Surrogate-model predictions

m-HfO2, cobalt interstitial beside carbon at an oxygen site
functional: surrogate HSE06
binding energy with the Fermi level at mid-gap: 1.64 eV

ZrO2 (space group P21/c), Re in interstitial configuration with charge 0, monoclinic
functional: ML-predicted HSE06
migration barrier: 2.63 eV

bixbyite In2O3 (space group Ia-3), Cl on the O sublattice and the Be-on-In substitution on neighbouring sites
functional: ML-estimated HSE06
remark: shallow levels aren't counted
(+1/0) level measured from the valence band maximum: 0.66 eV

beta-Ga2O3, Mo_Ga-Cr_i complex
functional: ML-HSE06
remark: shallow levels aren't counted
thermodynamic +5/+4 level above the valence band: 1.01 eV